MgCa2Te3 in Cc, monoclinic, calcium antisite on the tellurium site, defect formation energy minimized over growth conditions | ML-r²SCAN+rVV10 with HSE06 band edges (remark: further charges may be stable) | formation energy for EF in the middle of the band gap: 2.6 eV
Sr4As2Se in C2/c, monoclinic, sodium interstitial defect | an ML model of the study of a defect (r²SCAN, against HSE06's band edges) (remark: further charges may be stable) | defect formation energy at mid-gap under the most favorable growth conditions: 0.3 eV
ZnSiAsP in Cc, monoclinic, substitutional aluminum impurity at the zinc site, defect formation energy minimized over growth conditions | ML-r²SCAN with HSE06 band edges (remark: further charges may be stable) | formation energy for EF in the middle of the band gap: 0.4 eV
ZnSnP14 in Pnma, orthorhombic, substitutional titanium impurity at the phosphorus site, defect formation energy minimized over growth conditions | ML-r²SCAN with HSE06 band edges (remark: further charges may be stable) | formation energy for EF in the middle of the band gap: 2.7 eV
Ba2SrAs4 in Fdd2, orthorhombic, substitutional carbon impurity at the arsenic site, defect formation energy minimized over growth conditions | ML-r²SCAN+rVV10 with HSE06 band edges (remark: further charges may be stable) | formation energy for EF in the middle of the band gap: 3.3 eV
Fe2SnTe2Se in Cc, Se on Te's site, in the growth that favours it most | ML-r²SCAN with HSE06 band edges (remark: further charges may be stable) | formation energy for EF in the middle of the band gap: 0.1 eV
1:2 ordered perovskite Ba3MgNb2O9, substitutional copper impurity at the niobium site, defect formation energy minimized over growth conditions | ML-r²SCAN with HSE06 band edges (remark: further charges may be stable) | formation energy for EF in the middle of the band gap: 0.4 eV
BeIn2Se4 in I-4, In vacancy, in the growth that favours it most | ML-r²SCAN with HSE06 band edges (remark: further charges may be stable) | formation energy for EF in the middle of the band gap: 2.2 eV
Na4P2S6 in C2/m, monoclinic, substitutional nitrogen impurity at the sulfur site, defect formation energy minimized over growth conditions | ML-r²SCAN+rVV10 with HSE06 band edges (remark: further charges may be stable) | formation energy for EF in the middle of the band gap: 1.8 eV
Li2CaTiO4 in P1, triclinic, oxygen self-interstitial, defect formation energy minimized over growth conditions | ML-r²SCAN with HSE06 band edges (remark: further charges may be stable) | formation energy for EF in the middle of the band gap: 1.7 eV
ordered Mg0.25Zn0.75O in P-43m, cubic, oxygen self-interstitial, defect formation energy minimized over growth conditions | ML-r²SCAN with HSE06 band edges (remark: further charges may be stable) | formation energy for EF in the middle of the band gap: 2.9 eV
GeC in R3m, rhombohedral, germanium vacancy defect, defect formation energy minimized over growth conditions | ML-r²SCAN with HSE06 band edges (remark: further charges may be stable) | formation energy for EF in the middle of the band gap: 5.7 eV
Ca4HfZr3S12 in R3, rhombohedral, substitutional phosphorus impurity at the sulfur site | an ML model of the study of a defect (r²SCAN, against HSE06's band edges) (remark: further charges may be stable) | defect formation energy at mid-gap under the most favorable growth conditions: 1.8 eV
Ac3LaS2O4 in P-3m1, trigonal, lanthanum vacancy defect, defect formation energy minimized over growth conditions | ML-r²SCAN with HSE06 band edges (remark: further charges may be stable) | formation energy for EF in the middle of the band gap: 1.9 eV
BaLa2MgS5 in I4/mcm, tetragonal, lanthanum antisite on the magnesium site, defect formation energy minimized over growth conditions | ML-r²SCAN with HSE06 band edges (remark: further charges may be stable) | formation energy for EF in the middle of the band gap: 1.1 eV
GeS2 in Fdd2, orthorhombic, substitutional chlorine impurity at the sulfur site, defect formation energy minimized over growth conditions | ML-r²SCAN+rVV10 with HSE06 band edges (remark: further charges may be stable) | formation energy for EF in the middle of the band gap: 1.0 eV
CaCuGdTe2Se in Cmcm, orthorhombic, selenium vacancy defect, defect formation energy minimized over growth conditions | ML-r²SCAN+rVV10 with HSE06 band edges (remark: further charges may be stable) | formation energy for EF in the middle of the band gap: 2.8 eV
LaNbO4 in P-1, triclinic, niobium antisite on the lanthanum site, defect formation energy minimized over growth conditions | ML-r²SCAN with HSE06 band edges (remark: further charges may be stable) | formation energy for EF in the middle of the band gap: -0.2 eV
La4Zr3O12 in P1, triclinic, substitutional neodymium impurity at the lanthanum site, defect formation energy minimized over growth conditions | ML-r²SCAN with HSE06 band edges (remark: further charges may be stable) | formation energy for EF in the middle of the band gap: 0.0 eV
Zr3MnSn4O12 in P1, triclinic, substitutional carbon impurity at the oxygen site | an ML model of the study of a defect (r²SCAN+rVV10, against HSE06's band edges, with one trapped carrier's self-interaction removed) (remark: further charges may be stable) | defect formation energy at mid-gap under the most favorable growth conditions: 4.0 eV
Dy2O2Te in I4/mmm, interstitial H, in the growth that favours it most | ML-r²SCAN with HSE06 band edges (remark: further charges may be stable) | formation energy for EF in the middle of the band gap: 1.5 eV
LuTaO4 in C2/c, monoclinic, substitutional hafnium impurity at the tantalum site, defect formation energy minimized over growth conditions | ML-r²SCAN with HSE06 band edges (remark: further charges may be stable) | formation energy for EF in the middle of the band gap: -0.5 eV
GeBiSbTe4 in P-1, interstitial Ge, in the growth that favours it most | ML-r²SCAN+rVV10 with HSE06 band edges (remark: further charges may be stable) | formation energy for EF in the middle of the band gap: 1.1 eV
Sr3Tm2P2Se10 in Pm, monoclinic, selenium vacancy defect, defect formation energy minimized over growth conditions | ML-r²SCAN+rVV10 with HSE06 band edges (remark: further charges may be stable) | formation energy for EF in the middle of the band gap: 0.9 eV